Rough figures, taken from calculations and perturbed at random

With approximate HSE06, we obtain for In on Hf's site next to a vacancy of O in monoclinic HfO2 a binding energy of the +1 complex of 0.6 eV. With approximate HSE06, we obtain for the first-neighbour pair formed by a vacancy on the La sublattice and substitutional N on the O site in rhombohedral LaAlO3 (space group R-3c) (remark: the host may rearrange around N_O–v_La(0)) a binding energy, neutral complex from neutral partners of 4.07 eV. Calculations on the 1NN complex of Si on the Ga sublattice with substitutional Li on the Ga site in monoclinic Ga2O3 with approximate HSE06 yield a binding energy at E_F = mid-gap of 1.17 eV. Calculations on a H interstitial beside Ga on the Ge site in Ge-I with approximate HSE06 yield a pair binding energy (Ga_Ge(-1) + H_i(+1) → Ga_Ge–H_i(0)) of 0.8 eV.